Within ML-hybrid DFT (HSE06), CsNaLi6Si8O20 (#6) is found to have a predicted VBM–CBM gap of 6.33 eV.
Within ML-G0W0 with spin-orbit coupling, Rb2W2O7 (P-1) is found to have a predicted VBM–CBM gap of 6.39 eV.
Pb3Sc14Se24 (C2) was studied in ML-hybrid DFT (HSE06), where its predicted VBM–CBM gap equals 1.87 eV.
NiNb3F18 (#148) was studied in ML-hybrid DFT (HSE06), where its predicted VBM–CBM gap equals 3.32 eV.
Within ML-hybrid DFT (HSE06), Ca5Ge4Pd11S3 (#36) is found to have a predicted VBM–CBM gap of 0.00 eV.
CsKBi2S2O10 (#2) was studied in ML-hybrid DFT (HSE06), where its predicted VBM–CBM gap equals 5.32 eV.
Within ML-hybrid DFT (HSE06), CaHfSb2 (#166) is found to have a predicted VBM–CBM gap of 0.00 eV.
KReCl6 (#216) was studied in ML-hybrid DFT (HSE06), where its predicted VBM–CBM gap equals 0.45 eV.
Ba3Na4SrSb4 (#189) was studied in ML-GW (G0W0 from r²SCAN), where its predicted VBM–CBM gap equals 1.69 eV.
K6Ti3Ga8Ge2Se23 (#12) was studied in ML-hybrid DFT (HSE06), where its predicted VBM–CBM gap equals 1.69 eV.
Within ML-hybrid DFT (HSE06), LiPuF6 (#163) is found to have a predicted VBM–CBM gap of 3.70 eV.
Within an ML model of an optimally tuned hybrid with spin-orbit coupling, Ca2ThO4 (#138) is found to have a predicted VBM–CBM gap of 6.08 eV.
Within ML-hybrid DFT (HSE06), CaCrCuAs2 (#119) is found to have a predicted VBM–CBM gap of 0.00 eV.
CdMgSe2 (#33) was studied in ML-GW (G0W0 from r²SCAN), where its predicted VBM–CBM gap equals 3.24 eV.
Within ML-hybrid DFT (HSE06), La2ReO5 (#14) is found to have a predicted VBM–CBM gap of 2.24 eV.
Ru2Pt (#194) was studied in ML-hybrid DFT (HSE06), where its predicted VBM–CBM gap equals 0.00 eV.